# Surrogate-model predictions for possibly hypothetical materials (not calculations)

1. MgCu$_2$ contact to InAlAs$_2$(001): ML-r²SCAN with HSE06 band edges (remark: this method failed a lab check) barrier height Φ$_{Bn}$ 0.4 eV
2. Ti$_3$Ga contact to germanium(110): ML-r²SCAN with HSE06 band edges (remark: this method failed a lab check) barrier height Φ$_{Bn}$ 0.5 eV
3. nitinol contact to β-Ga$_2$O$_3$(100): ML-r²SCAN with HSE06 band edges (remark: this method failed a lab check) barrier height Φ$_{Bn}$ 0.1 eV
4. niobium dihydride contact to gallium arsenide (001): ML-r²SCAN with HSE06 band edges (remark: this method failed a lab check) barrier height Φ$_{Bn}$ 0.6 eV
5. LaIr$_5$ contact to β-Ga$_2$O$_3$(100): ML-r²SCAN with HSE06 band edges (remark: this method failed a lab check) barrier height Φ$_{Bn}$ 0.4 eV
6. TiRu on InP(001): ML-r²SCAN with HSE06 band edges (remark: this method failed a lab check) barrier height Φ$_{Bn}$ 0.3 eV
7. dicobalt silicide contact to zinc oxide (10$\bar{1}$0): ML-r²SCAN with HSE06 band edges (remark: this method failed a lab check) barrier height Φ$_{Bn}$ -0.1 eV
8. Cr on 4H-SiC(0001): ML-r²SCAN with HSE06 band edges (remark: this method failed a lab check) barrier height Φ$_{Bn}$ 1.4 eV
9. Ti3Cu4 on 3C-SiC(001): ML-r²SCAN with HSE06 band edges (remark: this method failed a lab check) barrier height Φ$_{Bn}$ 0.2 eV
10. AuPb$_3$ contact to AlGaN$_2$(000$\bar{1}$): ML-r²SCAN with HSE06 band edges (remark: this method failed a lab check) barrier height Φ$_{Bn}$ 2.9 eV
11. nickel germanide contact to boron phosphide (110): ML-r²SCAN with HSE06 band edges (remark: this method failed a lab check) barrier height Φ$_{Bn}$ 1.3 eV
12. W5Si3 on InP(110): ML-r²SCAN with HSE06 band edges (remark: this method failed a lab check) barrier height Φ$_{Bn}$ 0.3 eV
13. V3B2 on AlGaN2(10-10): ML-r²SCAN with HSE06 band edges (remark: this method failed a lab check) barrier height Φ$_{Bn}$ 1.7 eV
14. Au$_3$Cu contact to c-BN(001): ML-r²SCAN with HSE06 band edges (remark: this method failed a lab check) barrier height Φ$_{Bn}$ 3.4 eV
15. CaBi2 on H-terminated diamond(110): ML-r²SCAN with HSE06 band edges (remark: this method failed a lab check) barrier height Φ$_{Bn}$ 4.6 eV
16. rhodium contact to AlGaN$_2$(0001): ML-r²SCAN with HSE06 band edges (remark: this method failed a lab check) barrier height Φ$_{Bn}$ 2.6 eV
17. CaMg$_2$ contact to germanium(001): ML-r²SCAN with HSE06 band edges (remark: this method failed a lab check) barrier height Φ$_{Bn}$ 0.3 eV
18. SrSi on AlGaN2(000-1): ML-r²SCAN with HSE06 band edges (remark: this method failed a lab check) barrier height Φ$_{Bn}$ 2.3 eV
19. dimolybdenum boride contact to boron phosphide (001): ML-r²SCAN with HSE06 band edges (remark: this method failed a lab check) barrier height Φ$_{Bn}$ 1.2 eV
20. divanadium hydride contact to SiGe(110): ML-r²SCAN with HSE06 band edges (remark: this method failed a lab check) barrier height Φ$_{Bn}$ 0.6 eV
21. YGa contact to cadmium selenide (0001): ML-r²SCAN with HSE06 band edges (remark: this method failed a lab check) barrier height Φ$_{Bn}$ -0.6 eV
22. Pd2B on diamond(111): ML-r²SCAN with HSE06 band edges (remark: this method failed a lab check) barrier height Φ$_{Bn}$ 4.3 eV
23. Sc$_5$Sn$_3$ contact to 3C-SiC(001): ML-r²SCAN with HSE06 band edges (remark: this method failed a lab check) barrier height Φ$_{Bn}$ 0.3 eV
24. Ti$_3$Rh$_5$ contact to InGaAs$_2$(001): ML-r²SCAN with HSE06 band edges (remark: this method failed a lab check) barrier height Φ$_{Bn}$ 0.0 eV
25. Y$_2$In contact to aluminum antimonide (110): ML-r²SCAN with HSE06 band edges (remark: this method failed a lab check) barrier height Φ$_{Bn}$ 0.7 eV
26. Hf$_5$Ge$_3$ contact to beryllium telluride (110): ML-r²SCAN with HSE06 band edges (remark: this method failed a lab check) barrier height Φ$_{Bn}$ 1.5 eV
27. PdGe on 6H-SiC(0001): ML-r²SCAN with HSE06 band edges (remark: this method failed a lab check) barrier height Φ$_{Bn}$ 1.4 eV
28. Ni3Ge on H-terminated diamond(111): ML-r²SCAN with HSE06 band edges (remark: this method failed a lab check) barrier height Φ$_{Bn}$ 4.8 eV
29. ZrZn2 on Si(110), with segregated In: ML-r²SCAN with HSE06 band edges (remark: this method failed a lab check) barrier height Φ$_{Bn}$ 0.4 eV
30. ZrNi contact to silicon(111): ML-r²SCAN with HSE06 band edges (remark: this method failed a lab check) barrier height Φ$_{Bn}$ 0.4 eV
31. La2Ni3 on CdSe(000-1): ML-r²SCAN with HSE06 band edges (remark: this method failed a lab check) barrier height Φ$_{Bn}$ -0.3 eV
32. titanium silicon carbide contact to diamond(001): ML-r²SCAN with HSE06 band edges (remark: this method failed a lab check) barrier height Φ$_{Bn}$ 4.0 eV